Estimated by a model fitted to DFT

Compound	Space group	System	Theory	Result
monoclinic HfO2	-	complex of I on the O site and Lu substituting for Hf	ML-predicted HSE06	binding energy (positive if they attract) (I_O(+5) + Lu_Hf(-1) → I_O–Lu_Hf(+4)) 1.6 eV
wurtzite AlN	P63mc	Ag substituting for Al immediately neighbouring Ge at a site normally held by Al	surrogate HSE06	pair binding energy (Ag_Al(0) + Ge_Al(+1) → Ag_Al–Ge_Al(+1)) 0.2 eV